Surrogate-model predictions

surrogate HSE06 gives a complex of a Te atom occupying an O site and a Zn_Zr substitution in monoclinic ZrO2 (P21/c) an equilibrium binding energy at mid-gap of 1.37 eV.

ML-HSE06 gives the C_N-Li_i complex in wurtzite AlN a binding energy (positive if they attract) (between neutral defects) of 4.9 eV.

ML-estimated HSE06 gives the Ga_Zn-Ge_Zn pair in wurtzite ZnO (P63mc) a complex binding energy for total charge +1 of -0.02 eV.

estimated HSE06 predicts that a nearest-neighbor pair of a F_O substitution and an As_O substitution in monoclinic HfO2 (P21/c) has a defect-pair binding energy for As_O(+7) + F_O(+1) → As_O–F_O(+8) of -1.29 eV.

surrogate HSE06 gives a complex of Cu replacing a Si atom and Ti substituting for Si in 4H-SiC (P63mc) a complex binding energy for total charge -2 of 0.21 eV.

surrogate HSE06 predicts that one Sn atom in place of a host B atom paired with one Ga atom in place of a host B atom at nearest-neighbour distance in bulk hexagonal BN has a pair binding energy (Ga_B(0) + Sn_B(+1) → Ga_B–Sn_B(+1)) of -0.08 eV.

surrogate HSE06 gives a nearest-neighbor pair of phosphorus at an oxygen site and magnesium in place of one lanthanum atom in hexagonal La2O3 a pair binding energy for a Fermi level at mid-gap of 1.31 eV.

surrogate HSE06 gives one Ni atom in an interstitial position and N on the O sublattice side by side in orthorhombic Si2N2O an energy released by the reaction N_O(-1) + Ni_i(-2) → N_O–Ni_i(-3) of -0.63 eV.

estimated HSE06 gives a nearest-neighbor pair of a missing Si atom and a S_N substitution in β-Si3N4 a pair binding energy at total charge -2 of 4.42 eV.

ML-predicted HSE06 predicts that substitutional Sn on the In sublattice beside a P_Zn substitution in InGaZnO4 (P2/m) (an ordered alloy) has a binding energy (positive if they attract) (P_Zn(+1) + Sn_In(+1) → P_Zn–Sn_In(+2)) of -0.27 eV.

ML-estimated HSE06 gives substitutional Zn on the W site and a single Mn interstitial side by side in bulk 2H-WS2 a binding energy (positive if they attract) (Fermi level at the conduction band's bottom) of 2.01 eV.

estimated HSE06 gives a complex of substitutional K on the Ga sublattice and substitutional Zr on the Ga sublattice in β-Ga2O3 a complex binding energy for total charge +1 of 0.3 eV.

surrogate HSE06 predicts that the 1NN complex of substitutional Ca on the Ga site with Sn at a site normally held by Ga in zinc-blende GaAs has a binding energy (Fermi level at mid-gap) of 0.26 eV.

ML-predicted HSE06 predicts that interstitial fluorine beside carbon at a tungsten site in bulk 2H-WSe2 has a fixed-charge binding energy for C_W(0) + F_i(-1) + h⁺ → C_W–F_i(0) of 0.4 eV.

ML-estimated HSE06 gives a complex of a Be atom occupying a Si site and a V_O vacancy in hafnon (HfSiO4) a binding energy of the +2 complex of 2.12 eV.

ML-estimated HSE06 gives copper replacing an indium atom paired with a La_In substitution in bixbyite In2O3 (Ia-3) an energy gain upon Cu_In(-1) + La_In(0) → Cu_In–La_In(-1) of 0.34 eV.

ML-HSE06 predicts that nitrogen substituting for silicon next to rhenium at a silicon site in diamond cubic Si (Fd-3m) has a binding energy with the Fermi level at the valence band's top of 1.37 eV.

ML-estimated HSE06 predicts that N on C's site next to interstitial Cr in diamond (C) has a binding energy of the complex formed via N_C(+1) + Cr_i(+1) → N_C–Cr_i(+2) of 0.37 eV.

ML-predicted HSE06 gives Zr in place of one Ga atom paired with interstitial Ga in alpha-GaN an energy gain upon Zr_Ga(+1) + Ga_i(+3) → Zr_Ga–Ga_i(+4) of -0.98 eV.

estimated HSE06 predicts that the As_O-Fe_Al complex in α-Al2O3 has a pair binding energy at total charge +3 of 1.37 eV.

ML-predicted HSE06 predicts that a strontium atom occupying an indium site beside magnesium at an indium site in zinc-blende InP (F-43m) has a neutral binding energy of 0.56 eV.

estimated HSE06 gives the Si_Zr-Mn_i complex in Hf0.5Zr0.5O2 in hafnia's polar orthorhombic form, with Hf and Zr in alternate (001) planes an association energy for Si_Zr(0) + Mn_i(0) → Si_Zr–Mn_i(0) of 1.13 eV.

ML-predicted HSE06 gives one Cu atom in an interstitial position in the first coordination shell of one K atom in an interstitial position in alpha-quartz SiO2 a binding energy (positive if they attract) (Cu_i(-1) + K_i(+1) → Cu_i–K_i(0)) of 1.93 eV.

ML-HSE06 gives Si at a site normally held by Te immediately neighbouring Ti substituting for Cd in zinc-blende CdTe an energy released by the reaction Si_Te(-2) + Ti_Cd(+2) → Si_Te–Ti_Cd(0) of 1.56 eV.